Machine-learning estimates, not calculations

- Ti(10-11)/polar orthorhombic ZrO<sub>2</sub>(110) interface: ML-estimated r²SCAN+rVV10 (remark: this method failed a lab check: work of separation) work of separation per unit area 3.17 J m⁻²
- VIr<sub>3</sub>(100)/GaAs(100) interface: ML-estimated r²SCAN+rVV10 (remark: this method failed a lab check: work of separation) work of separation per unit area 3.67 J m⁻²
- Zr<sub>5</sub>Te<sub>4</sub>(110)/LaCu<sub>2</sub>(10-10) interface: ML-estimated r²SCAN+rVV10 work of separation per unit area 1.52 J m⁻²
- Nb<sub>3</sub>B<sub>4</sub>(001)/TiC(100) interface: ML-estimated r²SCAN+rVV10 work of separation per unit area 3.5 J m⁻²
- Ti<sub>2</sub>GaN(0001)/Nb<sub>5</sub>Ge<sub>3</sub>(110) interface: ML-estimated r²SCAN+rVV10 work of separation per unit area 4.76 J m⁻²
- Pt(001) on YF3(111) (β-YF3 structure): ML-estimated r²SCAN+rVV10 (remark: this method failed a lab check: a work of adhesion's change between two substrates) interface separation energy 0.6 J m⁻²
- LiF(100)/ThCl<sub>4</sub>(101) interface: ML-estimated r²SCAN+rVV10 work of separation per unit area 0.26 J m⁻²
- Fm-3m PtIn2(111) on P63mc CdSe(11-20): ML-estimated r²SCAN+rVV10 (remark: this method failed a lab check: work of separation) work of separation per unit area 0.78 J m⁻²
- VRh<sub>3</sub>(100)/LaSe(100) interface: ML-estimated r²SCAN+rVV10 work of separation per unit area 2.64 J m⁻²
- CaS(100)/FeP<sub>2</sub>(101) interface: ML-estimated r²SCAN+rVV10 work of separation per unit area 0.86 J m⁻²
- P63/mmc C(0001) on Pnma IrSi(011): ML-estimated r²SCAN+rVV10 work of separation per unit area 0.4 J m⁻²
- Os(0001)/trigonal SiO<sub>2</sub>(01-11) interface: ML-estimated r²SCAN+rVV10 (remark: this method failed a lab check: work of separation) work of separation per unit area 2.05 J m⁻²
- Pb(100)/TiGe<sub>2</sub>(010) interface: ML-estimated r²SCAN+rVV10 work of separation per unit area 1.17 J m⁻²
- W(110) on rutile-structured ZnF<sub>2</sub>(100): ML-estimated r²SCAN+rVV10 (remark: this method has passed no lab check, and failed one on pairs that react) interface separation energy 1.61 J m⁻²
- HoRh(110)/Nb<sub>5</sub>Se<sub>4</sub>(100) interface: ML-estimated r²SCAN+rVV10 work of separation per unit area 1.54 J m⁻²
- ScGe<sub>2</sub>(010)/MgTi<sub>2</sub>O<sub>5</sub>(001) interface: ML-estimated r²SCAN+rVV10 (remark: this method failed a lab check: work of separation) work of separation per unit area 1.56 J m⁻²